Crystal	Method	Remark	Electron Schottky barrier [eV]
monolayer ZrNCl/Ag(110) interface	ML-r²SCAN+rVV10 with HSE06 band edges	this method failed a lab check	0.08
monolayer phosphorene/TiN(110) interface	ML-r²SCAN+rVV10 with HSE06 band edges	this method failed a lab check	0.42
monolayer MoTe2/VSe2 interface	ML-r²SCAN+rVV10 with HSE06 band edges	this method failed a lab check	1.18
monolayer HfSe2 on Ta2Se	ML-r²SCAN+rVV10 with HSE06 band edges	this method failed a lab check	0.18
monolayer Bi2Se3 on Sb(01-12)	ML-r²SCAN+rVV10 with HSE06 band edges	this method failed a lab check	-0.73
monolayer PbI2/Au(100) interface	ML-r²SCAN+rVV10 with HSE06 band edges	this method failed a lab check	0.24
monolayer WSi2N4 on W(110)	ML-r²SCAN+rVV10 with HSE06 band edges	this method failed a lab check	1.09
monolayer GaTe on Ru(10-10)	ML-r²SCAN+rVV10 with HSE06 band edges	this method failed a lab check	0.83
monolayer WS2/TiSe2 interface	ML-r²SCAN+rVV10 with HSE06 band edges	this method failed a lab check	1.60
monolayer MoTe2/Ti2CCl2 interface	ML-r²SCAN+rVV10 with HSE06 band edges	this method failed a lab check	0.96
monolayer Bi2Se3/Sb(0001) interface	ML-r²SCAN+rVV10 with HSE06 band edges	this method failed a lab check	-0.72
monolayer ZrNCl/ZrSiSe interface	ML-r²SCAN+rVV10 with HSE06 band edges	this method failed a lab check	0.37